compound, symmetry, case, functional, result
AlF₁₂Na₆, "R3̄, rhombohedral", T/K = 300, ML-r2SCAN+rVV10, isotopically pure lattice thermal conductivity 1.51 W/(m K)
F₁₂ThZr₂, "C2/m, monoclinic", T/K = 300, ML-r2SCAN, isotopically pure lattice thermal conductivity 2.12 W/(m K)
LaO₆SbZn₂, "Pna2₁, orthorhombic", -, ML-r2SCAN, mean lattice thermal conductivity with one isotope of each element at 300 K by the Boltzmann equation in r2SCAN 2.40 W/(m K)
BLiSe₄Zn₂, "I4̄2m, tetragonal", -, ML-r2SCAN, mean lattice thermal conductivity with one isotope of each element at 300 K by the Boltzmann equation in r2SCAN 10.9 W/(m K)
Al₂InP₃, "Cc, monoclinic", -, ML-r2SCAN+rVV10, mean lattice thermal conductivity with one isotope of each element at 300 K by the Boltzmann equation in r2SCAN 24.7 W/(m K)
Cr₂MgSe₄, "Fd3̄m, cubic", temperature: 300, ML-r2SCAN, mean lattice thermal conductivity with one isotope of each element at 300 K by the Boltzmann equation in r2SCAN 13.4 W/(m K)
NiO₂Zn, "P4/mmm, tetragonal", T/K = 300, ML-r2SCAN+U, isotopically pure lattice thermal conductivity 19.9 W/(m K)
CO₃S₃Si₄, "Fmmm, orthorhombic", T/K = 300, ML-r2SCAN+rVV10, isotopically pure lattice thermal conductivity 9.9 W/(m K)
Cu₃Li₃P₂Te₈, "P1, triclinic", -, ML-r2SCAN+rVV10, mean lattice thermal conductivity with one isotope of each element at 300 K by the Boltzmann equation in r2SCAN 1.38 W/(m K)
KLiSe, "C2/c, monoclinic", -, ML-r2SCAN+rVV10, mean lattice thermal conductivity with one isotope of each element at 300 K by the Boltzmann equation in r2SCAN 2.27 W/(m K)
Hf₂O₉Sr₃Ti, "P3̄m1, trigonal", T/K = 300, ML-r2SCAN+U, isotopically pure lattice thermal conductivity 3.7 W/(m K)
Cd₄Mn₆Na₁₀Se₁₅, "P2₁, monoclinic", T/K = 300, ML-r2SCAN+rVV10, isotopically pure lattice thermal conductivity 0.82 W/(m K)